A fitted model's guesses

According to ML-r2SCAN with HSE06 band edges, the Zr$_{3}$Cu$_{4}$Si$_{2}$/6H-SiC(0001) interface (remark: this method failed a lab check) has a Φ$_{Bn}$ of 0.6 eV.

According to ML-r2SCAN meta-GGA, the (100) face of tetragonal GaZn$_{4}$Cu$_{15}$ (P4/mmm) has a surface energy of 1.6 J m-2.

At the ML-r2SCAN+U level, rhombohedral lanthanum nickel manganese oxide (R$\bar{3}$) shows an average electron effective mass of 1.2 m_e.

According to ML-r2SCAN+rVV10, AlCu3SiNi3As2S2 (Amm2) has a formation enthalpy of -0.3 eV per atom.

According to ML-HSE06 hybrid DFT, triclinic Sn$_{3}$Zn$_{2}$Mn$_{10}$O$_{28}$ (P1) has a predicted band gap E$_{g}$ of 3.1 eV.

At the ML-r2SCAN meta-GGA level, NbCuSi (P3m1) shows a formation enthalpy of -0.4 eV per atom.

According to ML-r2SCAN meta-GGA, Sb and Sc on each other's sites in ScLa2Sb (Fm-3m) (charge: 0) has a defect formation energy E$_{form}$ of a closely spaced antisite pair of 1.3 eV.

At the ML-HSE06 hybrid DFT level, the (10$\bar{1}$0) face of hexagonal K$_{3}$B$_{6}$H$_{12}$S$_{4}$Br (P6$_{3}$mc) (from the bulk band edges) shows an ionization potential of 6.8 eV.

According to ML-r2SCAN meta-GGA, a-Ta$_{0.69}$Ti$_{0.16}$Ge$_{0.15}$O$_{2.345}$ (remark: a learned potential made the glass) has a DC dielectric constant of 17.

At the ML model of a dielectric-dependent hybrid with spin–orbit coupling level, BaTiO3/BiAl0.25Sc0.75O3 on NdGaO3(001) (remark: this method failed a lab check) shows a conduction band lineup (second layer measured from the first layer) of 1.0 eV.

According to ML-HSE06 hybrid DFT, $\mathrm{O_{i}}$ in hexagonal InCsO$_{2}$ (P6$_{3}$/mmc) (remark: further charges may be stable) has a donor level (+1/0) above E$_{v}$ of 0.8 eV.

According to ML-r2SCAN+rVV10 with HSE06 band edges, tetragonal titanium aluminide (001) on top of trigonal samarium oxysulfide (01$\bar{1}$1) (remark: this method failed a lab check; 4f levels left out) has a Φ$_{Bn}$ of 0.6 eV.

At the ML-HSE06 hybrid DFT level, the (10$\bar{1}$0) face of hexagonal SnCuPu$_{3}$S$_{7}$ (P6$_{3}$) (from the bulk band edges) shows an ionization potential of 6.0 eV.

At the ML-r2SCAN with HSE06's shift level, Al–Zn–Ti–Si–O glass (17.9 at.% Al, 10.3 at.% Zn, 6.4 at.% Ti, 5.2 at.% Si and 60.2 at.% O) (remark: a learned potential made the glass; this method failed a lab check) shows a predicted Tauc gap of 4.5 eV.

According to ML-r2SCAN meta-GGA, orthorhombic InZn$_{2}$PN$_{4}$ (Pmn2$_{1}$) (calculated at 300 K) has an isotope-pure lattice thermal conductivity (LTC) of 28 W/m·K.

According to ML-r2SCAN+rVV10 with HSE06 band edges, cubic Pd$_{3}$Sn(100) on top of TlPS$_{2}$(0001) [R$\bar{3}$m] (remark: this method failed a lab check) has a Φ$_{Bn}$ of 0.7 eV.

According to ML-HSE06 with spin–orbit coupling, ZnS0.875Te0.125/Hg0.5625Mg0.4375S0.625Se0.375 on GaAs(001) (remark: this method failed a lab check) has a conduction band lineup (second layer measured from the first layer) of -1.2 eV.

At the ML-r2SCAN meta-GGA level, the (010) face of orthorhombic Ag$_{8}$Ti$_{9}$Hf$_{6}$S$_{12}$ (Pnma) shows a r2SCAN-calculated hydrogen adsorption energy ΔE_H of -0.7 eV.

At the ML-r2SCAN meta-GGA level, orthorhombic Ca$_{2}$Gd$_{3}$Ni$_{10}$B$_{7}$Rh$_{6}$ (Cmm2) shows a predicted band gap E$_{g}$ of 0.0 eV.

At the ML-r2SCAN meta-GGA level, Mg8Ge7CAs12P4 (P212121) (remark: without LO-TO splitting) shows a maximum zone-center phonon frequency (no LO-TO splitting) of 568 cm⁻¹.

According to ML-r2SCAN+rVV10, orthorhombic Au$_{3}$Sc (Pmmn) has a formation enthalpy of -0.7 eV per atom.

At the ML-r2SCAN meta-GGA level, a neutral V vacancy in LaVN2 (Pnma) (V-rich) shows a ΔE$_{f}$ of 2.9 eV.

At the ML-r2SCAN meta-GGA level, Y2Zr2Ti6Mn5Ge5C2 (P4mm) shows a predicted band gap E$_{g}$ of 0.0 eV.

According to ML-r2SCAN with HSE06 band edges, the ruthenium dioxide/c-BN(110) interface (remark: this method failed a lab check) has a Φ$_{Bn}$ of 4.4 eV.

At the ML-r2SCAN+rVV10 level, monoclinic Zn$_{3}$Cu$_{9}$La (C2/m) shows a bulk modulus K of 125 GPa.

According to ML-HSE06 with spin–orbit coupling, In0.4375Al0.5625As0.75P0.25/AlP on GaP(110) (remark: this method failed a lab check) has a valence band lineup (first layer measured from the second layer) of 1.1 eV.

According to ML-r2SCAN meta-GGA, largely disordered La3Ir on amorphous HfO2 (remark: a learned potential made the glass; this method failed a lab check) has an effective work function (EWF) of 3.3 eV.

At the ML-r2SCAN meta-GGA level, zirconia with a GaRu metal gate, with 4.5 interfacial O atoms per nm² (remark: a learned potential made the glass; this method failed a lab check) shows an effective work function (EWF) of 4.6 eV.

At the ML-r2SCAN+rVV10 level, the (010) surface of SbO(OH) (Cmc21) shows an ionization potential of 5.7 eV.

At the ML-r2SCAN meta-GGA level, Lu6Zn3Pb2O16 (P21/c) shows a formation enthalpy of -2.7 eV per atom.

According to ML-HSE06 hybrid DFT, the (101) surface of LaLu4CuSeO7 (P4/nmm) (from the bulk band edges) has an ionization potential of 4.3 eV.

At the ML model of a dielectric-dependent hybrid with spin–orbit coupling level, the β-AlGaO$_{3}$–β-(Al$_{x}$Ga$_{1-x}$)$_{2}$O$_{3}$ (x = 0.375) heterointerface, pseudomorphic on β-Al$_{0.75}$In$_{0.25}$GaO$_{3}$(001) (remark: this method failed a lab check) shows a conduction band lineup (second layer measured from the first layer) of -0.3 eV.